Output of a DFT surrogate (not first-principles results).

ML-DFT-r2SCAN predicts that Bi-doped Ti at 800 K has a free energy of segregation to grain boundaries of -0.4 eV.

ML-DFT-r2SCAN gives Br-doped Cu at 900 K a free energy of segregation to grain boundaries of -1.1 eV.

ML-DFT-r2SCAN predicts that Ga-doped Ti at 700 K has a free energy of segregation to grain boundaries of -0.3 eV.

ML-DFT-r2SCAN predicts that Mg-doped Cu at 600 K has a free energy of segregation to grain boundaries of -0.5 eV.

ML-DFT-r2SCAN predicts that Te-doped Ru at 600 K has a free energy of segregation to grain boundaries of -1.0 eV.

ML-DFT-r2SCAN predicts that C-doped Ni at 700 K has a free energy of segregation to grain boundaries of -0.8 eV.

ML-DFT-r2SCAN predicts that Mg in Ni at 800 K has a free energy of segregation to grain boundaries of -0.5 eV.

ML-DFT-r2SCAN gives Re-doped Pd at 650 K a free energy of segregation to grain boundaries of -0.2 eV.

ML-DFT-r2SCAN gives Zr-doped Mo at 450 K a free energy of segregation to grain boundaries of -0.7 eV.

ML-DFT-r2SCAN gives P in Cu at 650 K a free energy of segregation to grain boundaries of -0.9 eV.

ML-DFT-r2SCAN gives P-doped Al at 400 K a free energy of segregation to grain boundaries of -0.6 eV.

ML-DFT-r2SCAN predicts that Ir-doped Ni at 500 K has a free energy of segregation to grain boundaries of -0.2 eV.

ML-DFT-r2SCAN predicts that O-doped Pd at 550 K has a free energy of segregation to grain boundaries of -0.6 eV.

ML-DFT-r2SCAN gives C in Ir at 550 K a free energy of segregation to grain boundaries of -1.2 eV.

ML-DFT-r2SCAN predicts that zinc in hexagonal close-packed cobalt at 700 K has a free energy of segregation to grain boundaries of -0.1 eV.

ML-DFT-r2SCAN predicts that Y-doped Ir at 900 K has a free energy of segregation to grain boundaries of -1.4 eV.

ML-DFT-r2SCAN gives Ca-doped Co at 500 K a free energy of segregation to grain boundaries of -1.5 eV.

ML-DFT-r2SCAN predicts that Au-doped Ta at 550 K has a free energy of segregation to grain boundaries of -0.6 eV.

ML-DFT-r2SCAN predicts that bromine in hexagonal close-packed cobalt at 900 K has a free energy of segregation to grain boundaries of -1.1 eV.

ML-DFT-r2SCAN gives As in Au at 600 K a free energy of segregation to grain boundaries of -0.4 eV.

ML-DFT-r2SCAN gives Tc-doped Cu at 750 K a free energy of segregation to grain boundaries of -0.3 eV.

ML-DFT-r2SCAN predicts that Fe in Ru at 750 K has a free energy of segregation to grain boundaries of -0.3 eV.

ML-DFT-r2SCAN gives Y in Mo at 800 K a free energy of segregation to grain boundaries of -1.4 eV.

ML-DFT-r2SCAN gives chromium in hexagonal close-packed cobalt at 900 K a free energy of segregation to grain boundaries of -0.2 eV.

ML-DFT-r2SCAN predicts that F-doped Al at 400 K has a free energy of segregation to grain boundaries of -0.8 eV.

ML-DFT-r2SCAN gives Zr-doped Ti at 600 K a free energy of segregation to grain boundaries of -0.2 eV.

ML-DFT-r2SCAN predicts that Sn-doped Al at 450 K has a free energy of segregation to grain boundaries of -0.7 eV.

ML-DFT-r2SCAN predicts that Ti in Ni at 500 K has a free energy of segregation to grain boundaries of -0.4 eV.

ML-DFT-r2SCAN gives Bi-doped Ni at 500 K a free energy of segregation to grain boundaries of -1.2 eV.

ML-DFT-r2SCAN predicts that K-doped Ti at 400 K has a free energy of segregation to grain boundaries of -0.6 eV.

ML-DFT-r2SCAN gives P-doped Al at 650 K a free energy of segregation to grain boundaries of -0.6 eV.

ML-DFT-r2SCAN gives Cl in Mo at 550 K a free energy of segregation to grain boundaries of -2.3 eV.